Output of a DFT surrogate for materials that may not exist

We ran ML-r²SCAN on BaMnSn (P4/nmm, tetragonal) and found that its plasma frequency is 0.49 eV.
When amorphous Zr63Hf37 oxynitride with 26% N is calculated with ML-r²SCAN with HSE06's shift (remark: a learned potential made the glass; this method failed a lab check), the predicted Tauc gap is 3.52 eV.
When glassy Si$_{24}$Sr$_{16.1}$Ti$_{1.2}$O$_{42.8}$N$_{15.8}$ is calculated with ML-r²SCAN (remark: a learned potential made the glass), the formation energy is -2.58 eV/atom.
When Ru$_2$IrO$_7$ (Pnna, orthorhombic) is calculated with ML-PBEsol, the phonon-limited resistivity at 300 K is 54 μΩ cm.
When glassy CrCH (atomic ratio Cr:C:H = 52:35:13, density 2.141 g/cm³) is calculated with ML-r²SCAN (remark: a learned potential made the glass), the static dielectric constant is 14.7.
When Ba$_5$Hg$_3$ (P6$_3$/mcm, hexagonal) is calculated with ML-r²SCAN, the bulk modulus is 16.6 GPa.
We ran ML-HSE06 with spin–orbit coupling on In0.8125Ga0.1875As/CdS0.5Se0.5 on InAs(110) (remark: this method failed a lab check) and found that its electron barrier from the first layer into the second is 0.33 eV.
When the β-Al$_{1.25}$In$_{0.25}$Ga$_{0.5}$O$_3$/β-(Al$_{0.75}$Ga$_{0.25}$)$_2$O$_3$ heterojunction on a (001) β-Ga$_2$O$_3$ substrate is calculated with an ML model of a dielectric-dependent hybrid with spin–orbit coupling (remark: this method failed a lab check), the hole barrier from the first layer into the second is 0.07 eV.
When Ba$_3$Ce$_2$O$_5$Cl$_2$ (I4/mmm, tetragonal) is calculated with ML-r²SCAN+U, the bulk modulus is 61 GPa.
When RbCoInF6 (C2/m) is calculated with ML-r²SCAN+U, the hole mass is 25.9 m_e.
We ran ML-r²SCAN+rVV10 on Cd(0001) on ZrSiO4(101) (zircon structure) (remark: this method failed a lab check) and found that its work of separation is 0.79 J/m².
When glassy B$_{19.7}$Al$_{16.8}$Na$_{3.3}$Ti$_{1.2}$O$_{58.9}$ is calculated with ML-r²SCAN+rVV10 (remark: a learned potential made the glass), the Young's modulus is 69 GPa.